# A fitted model's guesses

With ML-r²SCAN, we obtain for a neutral oxygen vacancy in hexagonal ReSn8Bi9O31 in P6_3/mmc, no. 194 a change of the net moment by a vacancy of -0.001 μB.